Estimates, from a fitted model

Columns: ML-estimated formation enthalpy per atom [eV/atom]; ML-estimated hardness [gigapascals]; ML-estimated thermal conductivity k [W/mK]
H3Ga 0.17 1.77 6.0
As2C2 0.36 10.1 70
Gd4CaO7 -3.70 7.6 1.83
Se0.69S0.31 (space group P3121) 0.00 0.61 1.53
PbHf3 -0.29 2.89 10.0
Na9CrSb5 -0.45 1.52 1.15
In2Se0.93S2.07 -0.70 1.74 1.58
VTi2Te2Se2 -1.01 2.89 1.79
Ni4YLa -0.41 4.70 16.6
Bi3Y -0.52 0.85 17.2
InOs 0.17 4.26 21.1
CrNa4O5 -1.90 2.61 2.64
BMoS -0.65 9.6 27.6
MnSrH6 -0.26 2.92 3.10
Ge4C 0.16 10.1 21.0
hafnium dinitride (HfN2) -1.31 25.8 23.6
MoTc 0.02 3.74 34.8
Sn0.9Ta0.1O2 -2.10 11.5 30.9
Pt4Gd3 (space group R-3) -1.15 4.23 7.0
Bi3AlO6 -1.75 5.2 1.44
Ag3AlF6 -2.23 2.65 1.02
cuprous fluoride (CuF) -1.20 1.28 2.26
Gd2V2O7 -3.18 11.2 2.38
NaTbF4 -3.99 2.02 4.12